Surrogate-model predictions for materials that may not exist (not calculations).

Within ML-r²SCAN, Zr₃AuTe [Cmcm, #63] is found to have an RMS Fermi velocity of 2.96 ×10⁵ m/s.
Within ML-r²SCAN, Ba₃Zn₃Ga₂ [Cmcm, #63] is found to have an RMS Fermi velocity of 3.22 ×10⁵ m/s.
SrIn2 [Imma] was studied in ML-r²SCAN, where its RMS Fermi velocity equals 6.06 ×10⁵ m/s.
In₄Ga₃Si [Pc, #7] was studied in ML-r²SCAN, where its RMS Fermi velocity equals 9.0 ×10⁵ m/s.
Within ML-r2SCAN+rVV10, CsPdSb₂ [Cmcm, #63] is found to have an RMS Fermi velocity of 6.74 ×10⁵ m/s.
Zr2TiAgN [Pmma] was studied in ML-r²SCAN, where its RMS Fermi velocity equals 3.15 ×10⁵ m/s.
Within ML-r²SCAN, Zr₂Pd₉Mg [P4/mmm, #123] is found to have an RMS Fermi velocity of 4.51 ×10⁵ m/s.
Sr2GaTiO6 [C2/m] was studied in ML-r²SCAN, where its RMS Fermi velocity equals 2.03 ×10⁵ m/s.
Within ML-r²SCAN, La3ErP4 [Cmmm] is found to have an RMS Fermi velocity of 3.06 ×10⁵ m/s.
Within ML-r²SCAN, Rh₃SnTe₅ [P2/m, #10] is found to have an RMS Fermi velocity of 3.44 ×10⁵ m/s.
W₄Fe₃Rh [R-3m, #166] was studied in ML-r²SCAN, where its RMS Fermi velocity equals 3.22 ×10⁵ m/s.
Within ML-r²SCAN, Sc₄IrGaN₂ [P-6m2, #187] is found to have an RMS Fermi velocity of 4.36 ×10⁵ m/s.
Within ML-r²SCAN, Y₃Rh₇Ge₄ [C2/m, #12] is found to have an RMS Fermi velocity of 3.24 ×10⁵ m/s.
Ba₂Ni₂In₂N [P4bm, #100] was studied in ML-r²SCAN, where its RMS Fermi velocity equals 4.15 ×10⁵ m/s.
TiNbHf [C222₁, #20] was studied in ML-r²SCAN, where its RMS Fermi velocity equals 2.84 ×10⁵ m/s.
Er₄NiC₂Bi [P-6m2, #187] was studied in ML-r²SCAN, where its RMS Fermi velocity equals 5.27 ×10⁵ m/s.